Machine-learning estimates, not calculations

α-GaN, interstitial Cl next to interstitial Li / surrogate HSE06 / binding energy with the Fermi level at the valence band's top: -0.06 eV
antiferrodistortive SrTiO3, Re on Sr's site next to interstitial H / ML-HSE06 / Fermi-level-dependent binding energy at mid-gap: 0.31 eV
4H-SiC, Cu atom at an interstitial site beside In replacing a C atom / estimated HSE06 / binding energy (positive if they attract) (In_C(-1) + Cu_i(+1) → In_C–Cu_i(0)): 1.01 eV
wurtzite AlN (space group P63mc), vacant N site as a nearest neighbour of a single In atom replacing Al / ML-estimated HSE06 / energy lowering upon pairing, In_Al(0) + v_N(0) → In_Al–v_N(0): 1.17 eV
In0.5Ga0.5As, with In and Ga in alternate (001) planes (the real alloy is mostly random), La at a site normally held by In adjacent to a single Si atom replacing In / ML-estimated HSE06 / binding energy (positive if they attract) (La_In(0) + Si_In(+1) → La_In–Si_In(+1)): 0.12 eV
zinc-blende SiGe (space group F-43m), Ga on Si's site next to interstitial vanadium (V, which isn't a vacancy), an ordered alloy / surrogate hybrid DFT (HSE06) / binding energy (positive if they attract) (Fermi level at mid-gap): 0.57 eV
rock-salt MgO, Cu on Mg's site next to a vacancy of Mg / ML-HSE06 / pair binding energy at total charge +1: 0.68 eV
monoclinic Ga2O3, complex of the Mo_Ga substitutional defect and Mo substituting for Ga at nearest-neighbour separation / estimated HSE06 / binding energy (attraction positive) for Mo_Ga(0) + Mo_Ga(+1) → Mo_Ga–Mo_Ga(+1): 0.12 eV
monoclinic ZrO2, interstitial Co beside an As atom occupying an O site / ML-predicted HSE06 / binding energy (positive if they attract) (between neutral defects): 2.31 eV
monoclinic HfO2, Hf interstitial next to interstitial N / ML-estimated HSE06 / binding energy (positive if they attract) (Hf_i(+3) + N_i(-3) → Hf_i–N_i(0)): 3.18 eV
alpha-Al2O3, Be on Al's site next to interstitial Co / estimated HSE06 / binding energy (positive if they attract) (Be_Al(0) + Co_i(+2) → Be_Al–Co_i(+2)): 1.98 eV
bixbyite In2O3, Re atom occupying an In site next to Sc at an In site / ML-estimated HSE06 / binding energy of the pair in charge state +4: 0.13 eV
zinc-blende GaAs, Zr at a Ga site paired with the Ga vacancy / surrogate HSE06 / charge-conserving binding energy for Zr_Ga(+1) + v_Ga(-2) → Zr_Ga–v_Ga(-1): 0.8 eV
rutile GeO2, C-on-O substitution immediately neighbouring the La-on-Ge substitution / ML-estimated HSE06 / binding energy at E_F = the conduction band's bottom: -1.14 eV
diamond-cubic Ge, N_Ge-Be_i complex / ML-predicted HSE06 / pair binding energy (N_Ge(-1) + Be_i(0) → N_Ge–Be_i(-1)): 1.87 eV
hexagonal BN, O_N-Zr_B complex / ML-HSE06 / binding energy (positive if they attract) (between neutral defects): 3.56 eV
α-quartz SiO2, Be_Si-Sn_Si pair / ML-HSE06 / binding energy of the 0 complex: 0.82 eV
zinc-blende GaP, nearest-neighbour configuration of a single In atom replacing Ga and F on the P sublattice / surrogate HSE06 / binding energy (positive if they attract) (between neutral defects): 0.69 eV
Hf0.5Zr0.5O2 in hafnia's polar orthorhombic form, with Hf and Zr in alternate (001) planes, F atom at an interstitial site beside substitutional C on the O sublattice / ML-predicted HSE06 / binding energy of the pair in charge state 0: 1.46 eV
InGaZnO4 (space group P2/m), Al_Zn-La_In complex, an ordered alloy / estimated HSE06 / binding energy of the pair in charge state +1: 0.06 eV
diamond cubic Si (space group Fd-3m), one Mn atom in an interstitial position and the Ag_Si substitutional defect on neighbouring sites / estimated HSE06 / defect-pair binding energy for Ag_Si(0) + Mn_i(+2) → Ag_Si–Mn_i(+2): 1.08 eV
Cu2O (space group Pn-3m), B in place of one Cu atom paired with W in place of one Cu atom / ML-predicted HSE06 / association energy for B_Cu(+1) + W_Cu(+1) → B_Cu–W_Cu(+2): -0.28 eV
zinc-blende InP, S_P-Cu_i pair / ML-estimated HSE06 / pair binding energy at total charge 0: -0.28 eV
β-Si3N4, C-on-N substitution next to a single Cd atom replacing Si / ML-HSE06 / binding energy (positive if they attract) (C_N(-1) + Cd_Si(-2) → C_N–Cd_Si(-3)): -1.67 eV
sphalerite (ZnS), chlorine substituting for sulfur next to an oxygen atom occupying a sulfur site / surrogate HSE06 / binding energy (positive if they attract) (Cl_S(+1) + O_S(0) → Cl_S–O_S(+1)): 0.15 eV
wurtzite BeO (space group P63mc), substitutional zinc on the beryllium sublattice beside substitutional yttrium on the beryllium sublattice / estimated HSE06 / neutral complex dissociation energy: 0.8 eV
romarchite (SnO), Fe_Sn-S_O complex / estimated HSE06 / charge-neutral pair binding energy: 0.13 eV
hafnon, HfSiO4, F on O's site next to Nb on Si's site / surrogate HSE06 / neutral binding energy: 1.93 eV
rhombohedral LaAlO3, vacancy on the O sublattice adjacent to P substituting for La / ML-predicted HSE06 / binding energy evaluated at the valence band's top: 0.19 eV
hexagonal La2O3, extra, interstitial Cr atom beside Ta in place of one La atom / ML-HSE06 / charge-conserving binding energy for Ta_La(0) + Cr_i(0) → Ta_La–Cr_i(0): 1.18 eV
bulk 2H-WS2, substitutional Te on the S site and an interstitial Ni atom on neighbouring sites / ML-predicted HSE06 / binding energy (positive if they attract) (Te_S(0) + Ni_i(+1) → Te_S–Ni_i(+1)): -0.05 eV